Estimates for ideal, clean interfaces

| Formula | Theory | Work of separation W_sep [J/m²] |
|---|---|---|
| antifluorite Rh2P(111) with an AlB2-type ThNi2(10-10) overlayer | ML-predicted r²SCAN+rVV10 | 3.4 |